Estimates for ideal, clean interfaces

Fm-3m Pb(100) grown on P-3m1 La2O3(0001) was studied in ML-r2SCAN+rVV10 (remark: this method failed a lab check: work of separation), where its work of separation equals 0.44 J/m². Within ML-r2SCAN+rVV10, Fd-3m Ti2C(100) grown on Pm-3m PrMg(100) is found to have a work of separation of 2.06 J/m². an Os(0001)/ScPO4(100) stack was studied in ML-r2SCAN+rVV10 (remark: this method failed a lab check: a work of adhesion's change between two substrates), where its work of separation equals 0.72 J/m². Within ML-r2SCAN+rVV10, Fm-3m Co2FeAl(111) on Im-3m Nb(111) is found to have a work of separation of 4.91 J/m².